Q: What does an ML model of a learned potential give for a-La<sub>0.7</sub>Si<sub>0.2</sub>Sc<sub>0.1</sub>O<sub>1.6</sub>?
A: The dens. is 5.40 g/cm3.

Task: estimate the ML model of a learned potential result for a-GeAlYO<sub>x</sub>N<sub>y</sub> (Ge:Al:Y = 85:8:7, O:N = 64:36).
Answer: dens. 3.99 g/cm3

Task: estimate the ML model of a learned potential result for a-Ga<sub>0.45</sub>Si<sub>0.16</sub>Se<sub>0.39</sub>.
Answer: dens. 4.39 g/cm3

Task: estimate the ML model of a learned potential result for a-Ga<sub>0.13</sub>As<sub>0.13</sub>Se<sub>0.74</sub>.
Answer: dens. 4.34 g/cm3

Task: estimate the ML model of a learned potential result for a-Si<sub>0.68</sub>Sr<sub>0.26</sub>Ta<sub>0.06</sub>O<sub>1.77</sub>.
Answer: dens. 3.23 g/cm3

Task: estimate the ML model of a learned potential result for a-GeO<sub>x</sub>N<sub>y</sub> (O:N = 64:36).
Answer: dens. 3.85 g/cm3

Q: What does an ML model of a learned potential give for a-Ge<sub>0.18</sub>Si<sub>0.15</sub>As<sub>0.3</sub>Te<sub>0.07</sub>Se<sub>0.3</sub>?
A: The dens. is 4.21 g/cm3.

Q: What does an ML model of a learned potential give for amorphous Se21Ga12S61Te6?
A: The dens. is 3.13 g/cm3.

Task: estimate the ML model of a learned potential result for amorphous Si67Ta26Y7 oxide.
Answer: dens. 3.67 g/cm3

Task: estimate the ML model of a learned potential result for amorphous Ta45Si38Mg17 oxynitride with 33% N.
Answer: dens. 5.46 g/cm3

Task: estimate the ML model of a learned potential result for a-SiTaTiScO<sub>x</sub>N<sub>y</sub> (Si:Ta:Ti:Sc = 43:31:20:6, O:N = 60:40).
Answer: dens. 4.86 g/cm3

Q: What does an ML model of a learned potential give for a-Sb–Se–S (50 at.% Sb, 20 at.% Se and 30 at.% S)?
A: The dens. is 4.83 g/cm3.

Q: What does an ML model of a learned potential give for a-Ga<sub>0.05</sub>Ge<sub>0.14</sub>As<sub>0.33</sub>S<sub>0.48</sub>?
A: The dens. is 3.35 g/cm3.

Task: estimate the ML model of a learned potential result for a-Ga<sub>0.11</sub>Ge<sub>0.45</sub>Sb<sub>0.03</sub>S<sub>0.41</sub>.
Answer: dens. 3.94 g/cm3

Q: What does an ML model of a learned potential give for a-SiTaYO<sub>x</sub>N<sub>y</sub> (Si:Ta:Y = 74:19:7, O:N = 92:8)?
A: The dens. is 3.44 g/cm3.

Task: estimate the ML model of a learned potential result for amorphous Se85Sc15 oxynitride with 12% N.
Answer: dens. 3.76 g/cm3